Approximate values from a learned model for possibly hypothetical materials:

ML-r²SCAN+rVV10 gives tetragonal Ba4Y2F in I4/mmm, #139 a largest principal plasma frequency of 1.96 eV.
ML-r²SCAN+U predicts that trigonal K3Ag2NiF9 in P-3m1, #164 has a largest principal plasma frequency of 1.52 eV.
ML-r2SCAN predicts that monoclinic Co2NiPt4Au2 in C2/m, #12 has a largest principal plasma frequency of 5.48 eV.
ML-r2SCAN gives rhombohedral Sc2CaCr in R-3m, #166 a largest principal plasma frequency of 2.25 eV.
ML-r2SCAN gives tetragonal MgIrPd2 in P4/mmm, #123 a largest principal plasma frequency of 5.90 eV.
ML-r2SCAN predicts that tetragonal Th2TaOs5O2 in I4/mmm, #139 has a largest principal plasma frequency of 4.25 eV.
ML-r2SCAN predicts that tetragonal Ba4Ho3Au in P4/mmm, #123 has a largest principal plasma frequency of 2.51 eV.
ML-r2SCAN gives tetragonal HfPd2Sn in P4/mmm, #123 a largest principal plasma frequency of 4.79 eV.
ML-r2SCAN predicts that tetragonal Pd2Pt9Zn in P4/mmm, #123 has a largest principal plasma frequency of 5.32 eV.
ML-r2SCAN predicts that orthorhombic Zn4As3 in Immm, #71 has a largest principal plasma frequency of 4.68 eV.
ML-r2SCAN gives trigonal Pt2Si3 in P-3m1, #164 a largest principal plasma frequency of 6.46 eV.
ML-r2SCAN predicts that tetragonal Pd7AgSb2 in I4/mmm, #139 has a largest principal plasma frequency of 5.32 eV.
ML-r2SCAN predicts that tetragonal CuNiFe2 in P4/mmm, #123 has a largest principal plasma frequency of 7.02 eV.
ML-r2SCAN predicts that tetragonal SrBaCuIn2 in I-4m2, #119 has a largest principal plasma frequency of 3.75 eV.
ML-r2SCAN predicts that tetragonal ZrGa12Al3 in P4/mmm, #123 has a largest principal plasma frequency of 7.01 eV.
ML-r2SCAN gives tetragonal ScRu2Ir9 in I4/mmm, #139 a largest principal plasma frequency of 5.57 eV.
ML-r2SCAN gives Ni4Pt3 in R3 a largest principal plasma frequency of 4.82 eV.
ML-r2SCAN gives rhombohedral Y3NbZn8 in R3m, #160 a largest principal plasma frequency of 2.64 eV.
ML-r2SCAN predicts that tetragonal La2Pd6As5 in I4/mmm, #139 has a largest principal plasma frequency of 4.27 eV.
ML-r2SCAN gives tetragonal As3Pd4Zn in I4/mmm, #139 a largest principal plasma frequency of 5.87 eV.
ML-r2SCAN predicts that monoclinic Y3Fe9Sb4C6 in Cc, #9 has a largest principal plasma frequency of 1.31 eV.
ML-r2SCAN predicts that hexagonal NiNb3Te6 in P6_322, #182 has a largest principal plasma frequency of 2.01 eV.
ML-r2SCAN gives orthorhombic Er2Mn3Ir3 in Pmmm, #47 a largest principal plasma frequency of 3.61 eV.
ML-r2SCAN gives orthorhombic PtZrCu10 in Pmmm, #47 a largest principal plasma frequency of 5.63 eV.